These notes report only estimates from a machine-learned model of what the named methods would give, not calculations or measurements. Some random noise has been added.

The estimated HSE06 number for the interstitial trapping energy (energy before capture minus energy after, neutral charge states throughout) of Nb at an interstitial site attached to a monovacancy with three Ga substituted in its first shell in Si is about 1.40 eV.
The dopant segregation energy (best interface site relative to the semiconductor interior, negative if the interface is preferred) that estimated r2SCAN assigns to the Ta interstitial at an interface site in the YGe/Si(100) stack (remark: an idealized interface) is -1.86 eV.
Property: binding energy (positive if they attract) (between neutral defects); system: a pair made of a substitutional Ru impurity at the Si site and a substitutional Zr impurity at the Ge site (Ru_Si–Zr_Ge) in zinc-blende SiGe (No. 216, an ordered alloy); estimated HSE06 value: about 1.9 eV.
This section concerns the Bi3TeV complex in diamond cubic Si (remark: all defects neutral), whose total vacancy-dopant binding energy in estimated HSE06 is 8.04 eV.
The table lists the estimated r2SCAN segregation energy for N occupying one Si site at the Ta (bcc)/Si(110) interface (remark: an idealized interface) as -3.77 eV.
Entry for the Sb(0001)-on-TaN-terminated ε-TaN-type TaN(11-21) interface carrying Al at 0.44 monolayer coverage (remark: this method has passed no lab check, and failed one on pairs that react): estimated r²SCAN+rVV10 relaxed adhesion energy (work per area to split the interface, minimized over which surface keeps the impurity) = 1.1 J m-2.
Our estimated HSE06 estimate of the binding energy Eb (neutral defects, energy released on pairing) for a missing nitrogen atom next to gold incorporated on the gallium sublattice in wurtzite gallium mononitride is 5.3 eV.
This section concerns the V_Zn–Co_i center in zinc-blende ZnS (#216), whose binding energy (positive if they attract) (between neutral defects) in estimated HSE06 is 5.58 eV.
Here the association energy (neutral defects, positive if bound) for a complex of a N substitutional and vanadium at an interstitial site in diamond cubic silicon (Fd-3m, No. 227) is given by estimated HSE06 as about 2.26 eV.
For an interface holding 10.2 O atoms per square nanometre between In(101) and HfC(001) (remark: this method has passed no lab check, and failed one on pairs that react), the interfacial work of separation expected from estimated r²SCAN+rVV10 is about 2.13 J m-2.
